Machine-learning estimates, not calculations

Compound; Case; Theory; Migration barrier [eV]
polar orthorhombic HfO2; diffusion of interstitial Pd, net charge 0; ML-predicted HSE06; 1.4